Surrogate-model predictions

ML-predicted HSE run on zincblende InP, Mnᵢ–V_P complex finished: complex binding energy (positive if bound) for (V_P–Mnᵢ)²⁺ formed from V_P⁺ + Mnᵢ⁺ = 0.86 eV
ML-estimated HSE run on cubic AlAs, Te_As–Cl_As complex finished: complex binding energy (positive if bound) for EF at the CBM = 0.35 eV
ML-predicted HSE run on wurtzite AlN, W_Al–Ca_Al complex finished: complex binding energy (positive if bound) for (Ca_Al–W_Al)²⁻ formed from Ca_Al⁻ + W_Al⁻ = -0.25 eV
estimated HSE run on cuprite (Cu₂O), Sb_Cu–N_O complex finished: complex binding energy (positive if bound) for (N_O–Sb_Cu)⁰ formed from N_O⁻ + Sb_Cu⁺ = 1.09 eV
ML-predicted HSE run on InGaZnO₄ (P2/m, no. 10), Crᵢ–Ti_Ga complex, an ordered alloy finished: complex binding energy (positive if bound) for (Ti_Ga–Crᵢ)⁴⁺ formed from Ti_Ga⁺ + Crᵢ³⁺ = -1.07 eV
estimated HSE run on m-ZrO₂, Oᵢ–Sc_Zr complex finished: complex binding energy (positive if bound) for neutral defects = 0.9 eV
ML-predicted HSE run on beta-Ga₂O₃, Kᵢ–Re_Ga complex finished: complex binding energy (positive if bound) for neutral defects = 0.11 eV
surrogate HSE run on zincblende GaP (F-43m, no. 216), Nb_Ga–Cd_Ga complex finished: complex binding energy (positive if bound) for neutral defects = 1.56 eV
ML-predicted HSE run on zincblende CdTe (F-43m, no. 216), I_Te–F_Te complex finished: complex binding energy (positive if bound) for (F_Te–I_Te)⁰ formed from F_Te⁻ + I_Te⁺ = 0.62 eV
ML-HSE run on alpha-quartz SiO₂, Ge_Si–Ag_Si complex finished: complex binding energy (positive if bound) for (Ag_Si–Ge_Si)²⁻ formed from Ag_Si²⁻ + Ge_Si⁰ = 0.14 eV
estimated HSE run on zincblende ZnS, O_S–Al_Zn complex finished: complex binding energy (positive if bound) for (Al_Zn–O_S)⁺ formed from Al_Zn⁺ + O_S⁰ = 0.2 eV
estimated HSE run on monoclinic HfO2 (P21/c), Ag on Hf's site next to Hf on O's site finished: complex binding energy (positive if bound) for (Ag_Hf–Hf_O)³⁺ formed from Ag_Hf³⁻ + Hf_O⁶⁺ = 4.88 eV
ML-predicted HSE run on beta-Si₃N₄, N_Si–Ag_Si complex finished: complex binding energy (positive if bound) for (Ag_Si–N_Si)⁰ formed from Ag_Si⁻ + N_Si⁺ = 2.05 eV
ML-estimated HSE run on α-Al₂O₃ (R-3c, no. 167), Oᵢ–Cl_O complex finished: complex binding energy (positive if bound) for (Cl_O–Oᵢ)²⁺ formed from Cl_O⁺ + Oᵢ⁺ = -0.07 eV
surrogate HSE run on 2H-WS₂ (P6₃/mmc, no. 194), Cuᵢ–As_S complex finished: complex binding energy (positive if bound) for (As_S–Cuᵢ)⁰ formed from As_S⁻ + Cuᵢ⁺ = 0.8 eV
surrogate HSE run on zircon (ZrSiO₄), Hᵢ–Fe_Si complex finished: complex binding energy (positive if bound) for (Fe_Si–Hᵢ)³⁻ formed from Fe_Si²⁻ + Hᵢ⁻ = -0.33 eV